Within ML-r²SCAN+rVV10 with HSE06 band edges, a rhombohedral Ba₂PCl (0001)/orthorhombic aluminum tantalate (001) stack, fit 3 is found to have a hole barrier from the film into the substrate of 4.28 eV.